Surrogate-model predictions

With ML-predicted r2SCAN+rVV10, we obtain for C2/m Ni3Sn4(100) on I4/mmm CaO2(001) (remark: this method failed a lab check: work of separation) a work of interfacial separation of 2.11 J m⁻².
With ML-predicted r2SCAN+rVV10, we obtain for a TiAl3-type NbGa₃(112)/hexagonal Mo₂GaC(0001) stack a work of interfacial separation of 4.39 J m⁻².
Calculations on Cmcm NiB(110) on I4/mmm La2O2Te(102) with ML-predicted r2SCAN+rVV10 (remark: this method failed a lab check: work of separation) yield a work of interfacial separation of 1.38 J m⁻².
With ML-predicted r2SCAN+rVV10, we obtain for a Sb(0001)/N-terminated MoN(112̄0) (δ-MoN type) stack (remark: this method has passed no lab check, and failed one on pairs that react) a work of separation (WoS) of 0.4 J m⁻².
With ML-predicted r2SCAN+rVV10, we obtain for P63/mmc Ti(0001) on Pm-3m YbHg(110) a work of interfacial separation of 2.77 J m⁻².
Calculations on I4/mmm In(101) on P4/nmm SnO(001) with ML-predicted r2SCAN+rVV10 (remark: this method failed a lab check: work of separation) yield a work of interfacial separation of 0.37 J m⁻².
Calculations on I41/amd Sn(100) on R-3m AgInO2(01-12) with ML-predicted r2SCAN+rVV10 (remark: this method failed a lab check: work of separation) yield a work of interfacial separation of 0.96 J m⁻².
With ML-predicted r2SCAN+rVV10, we obtain for a cubic TiPtSn(110)/t-HfO₂(100) stack a work of interfacial separation of 1.93 J m⁻².